Q: What does ML-r²SCAN+U give for the (001) surface of MgO in I-4m2?
A: The ionization energy is 5.7 eV.

Q: What does ML-r²SCAN+U give for the Ni2Si3O8(001) surface in C2/m, monoclinic?
A: The ionization energy is 6.7 eV.

Task: estimate the ML-r²SCAN+U result for the Sn2TiO6(31-1) surface in P2_1/c, monoclinic.
Answer: ionization energy 7.7 eV

Task: estimate the ML-r²SCAN result for the Ag2ZnRuO4(001) surface in P2/m, monoclinic.
Answer: ionization energy 4.4 eV

Task: estimate the ML-r²SCAN result for the Ba2CaMgSi2O8(11-20) surface in P-3m1, trigonal.
Answer: ionization energy 5.9 eV

Q: What does ML-r²SCAN+rVV10 give for the PtH6Se4O4(001) surface in P2_1/m, monoclinic?
A: The ionization energy is 5.4 eV.

Q: What does ML-r²SCAN give for the (100) surface of BaSnH4 in Pnma?
A: The ionization energy is 4.8 eV.

Q: What does ML-r²SCAN+rVV10 give for the (001) surface of TlCsSe2 in P-1?
A: The ionization energy is 4.7 eV.